Estimated by a model fitted to DFT

{"compound": "4H-SiC", "system": "O-on-Si substitution directly beside substitutional Zn on the Si site", "method": "ML-HSE06", "remark": "shallow levels aren't counted", "position of the 0/-1 level above the VBM [eV]": 1.52}